Estimated by a model fitted to DFT

tetragonal Rb₂HgO₂(101)/hexagonal CaAgAs(10-10) interface; ML-estimated r2SCAN+rVV10; work per unit area to separate the interface into two free surfaces 1.2 J m-2
R-3m GaGeTe(0001) on P-31m SrSb2O6(10-11); ML-estimated r2SCAN+rVV10; work per unit area to separate the interface into two free surfaces 0.4 J m-2
cubic CoCr₂O₄(110)/tetragonal SrS₂(112) interface; ML-estimated r2SCAN+rVV10; work per unit area to separate the interface into two free surfaces 1.4 J m-2
R-3m PtCoO2(0001) on C2/m NbTe2(20-1); ML-estimated r2SCAN+rVV10; work per unit area to separate the interface into two free surfaces 2.7 J m-2